SrTi2Bi2O (P4/mmm) by ML-DFT-r2SCAN => predicted band gap 0.0 eV
MoNi14Au (P4/mmm) by ML-DFT-r2SCAN => predicted band gap 0.0 eV